Machine-learning estimates

With ML-r2SCAN with HSE06 band edges, we obtain for PtSn4 on β-Ga2O3(001) (remark: this method failed a lab check) an electron barrier of 0.94 eV.
Calculations on P-3m1 La2O3(0001) with a Pmn21 WTe2(001) overlayer with ML-r2SCAN+rVV10 (remark: this method failed a lab check) yield a work of separation of 0.37 J/m².
With ML-r²SCAN, we obtain for FeY2Tb2Se6O [P1] (temperature: 300 K) an isotopically pure lattice thermal conductivity of 0.81 W/(m K).
With ML-r²SCAN, we obtain for Sc3B4Se(10-10) surface [P-6m2] a work function of 3.67 eV.
Calculations on C9H15GdO12 [Cc] with ML-HSE06 yield a predicted band gap of 5.96 eV.
Calculations on amorphous AlBaLaON (32.8 at.% Al, 6.7 at.% Ba, 5.4 at.% La, 37.5 at.% O and 17.6 at.% N) with ML-r2SCAN with HSE06's shift (remark: a learned potential made the glass; this method failed a lab check) yield a predicted Tauc gap of 4.15 eV.
Calculations on amorphous Co-B-Ta (35 at.% B and 10 at.% Ta, balance Co) with ML-r²SCAN (remark: a learned potential made the glass; the modulus is about 15% above a fully relaxed glass's) yield a Young's modulus of 226 GPa.
With ML-r2SCAN+rVV10 with HSE06 band edges, we obtain for Ce(001) on MgAl2O4(001) (spinel structure) an electron barrier of 1.90 eV.